ML estimates for materials that may not exist (not first-principles results).

Sr4SnSi3N8 (P1, No. 1), Sn vacancy / ML-DD-RSH-CAM (remark: further charges may be stable) / ε(0/−1) − E_v 2.15 eV
Zn2ZrGeN4 (P-3m1), (10-11) surface, from the bulk band edges / ML-r2SCAN meta-GGA / IP 4.63 eV
CaNiVO(PO4)2 (Pnma, No. 62) / ML-r2SCAN+U / K_0 106 GPa
La3YS6 (R-3, No. 148) / ML-r2SCAN+rVV10 / elastic shear modulus 18.3 GPa
MnInCl6 (C2, No. 5) / ML-r2SCAN+U+rVV10 / hole eff. mass 3.00 m₀
Zr7C6 (R-3), (12-32) surface / ML-r2SCAN meta-GGA / WF 3.38 eV
NaLa(PO4)F (C2/m, No. 12), (11-2) surface plane, from the bulk band edges / ML-r2SCAN meta-GGA / IP 7.16 eV
YHf3Zr2CuTe2 (P3121) / ML-r2SCAN+rVV10 / elastic shear modulus 61 GPa
Zr18Sc2Mn3B2Cl46 (Im-3m, No. 229) / ML-r2SCAN meta-GGA / elastic shear modulus 22.2 GPa
amorphous SiO2/HfO2 gate stack with 50% B–50% La oxide dipole layer / ML-r2SCAN meta-GGA (remark: a learned potential made the glass; this method failed a lab check; the HfO2 is largely crystalline) / V_th shift -0.466 V
La0.5Bi0.5ScO3/LaAl0.5Ga0.5O3 heterostructure, strained to BiSc0.25In0.75O3 (001) / an ML model of a dielectric-dependent hybrid + SOC (remark: this method failed a lab check) / valence-band edge of the first layer above that of the second layer 0.52 eV
GaAs/In0.6875Ga0.3125As0.375Sb0.625 heterostructure, strained to GaAs (001) / ML-HSE06 + SOC (remark: this method failed a lab check) / conduction-band edge of the second layer above that of the first layer -0.28 eV